Neural-network predictions for known or invented materials.

Y(SeO3)Br (P21/m); ML-r2SCAN + SOC; valence-band spin splitting Δv: 0.00 meV
ordered SrI0.5Br1.5 (R-3m); ML-r2SCAN + SOC; valence-band spin splitting Δv: 0.00 meV
N10H12Cl6O6 (P21); ML-r2SCAN + SOC; valence-band spin splitting Δv: 0.10 meV
KTl2Br3 (Immm); ML-r2SCAN + SOC; valence-band spin splitting Δv: 0.00 meV
Y7Sc4SbN12 (P3m1); ML-r2SCAN + SOC; valence-band spin splitting Δv: 0.10 meV
uranyl metavanadate (Pnma); ML-r2SCAN + SOC; valence-band spin splitting Δv: 0.00 meV
NaBaAlF6 (P-31c); ML-r2SCAN + SOC; valence-band spin splitting Δv: 0.00 meV
KVO(SeO4)2 (P2/m); ML-r2SCAN + SOC; valence-band spin splitting Δv: 0.00 meV
Y3AgSnSe7 (P63); ML-r2SCAN + SOC; valence-band spin splitting Δv: 28.80 meV
C4H20Cl4O6P2Zn (P21/c); ML-r2SCAN + SOC; valence-band spin splitting Δv: 0.00 meV
Zr4H12AgNS5 (Cc); ML-r2SCAN + SOC; valence-band spin splitting Δv: 8.24 meV
Bi3GaO6 (P21/c); ML-r2SCAN + SOC; valence-band spin splitting Δv: 0.00 meV